Estimates, from a fitted model

For each compound: ML-estimated fundamental gap [eV]; ML-estimated volume per atom [Å³ per atom]; ML-estimated room-temperature thermal conductivity [W m⁻¹ K⁻¹]
SbO7BrF6: 3.4 15.46 1.29
GaB4: 1.6 8.89 39.2
K2ZrCuS4: 2.1 24.3 1.19
NaSnAsO4: 3.8 14.18 2.06
SnS1.84Te0.16: 1.7 23.9 2.25
MnSn2(CSe)6: 2.2 24.2 1.77
Ge0.68Sn0.32Te: 0.52 28.8 1.06
Na5Ga0.85Sc0.15O4: 3.6 14.11 3.09
Ca3Ga3Si2AsO14: 5.5 12.15 1.71
RbAg1.96Cu0.04TeSe6: 1.5 28.5 0.331
NbCuSi2Se4 [Fddd]: 1.0 20.9 2.67
Tl0.94Ag0.06Bi5S8: 0.9 25.8 0.67
BaLiLa5O9: 4.9 15.60 1.35
Sr2SmBiSe5: 1.5 28.7 0.61
Ga0.24In1.76S3: 2.3 23.0 1.58
Li8GeS6: 3.4 17.03 3.01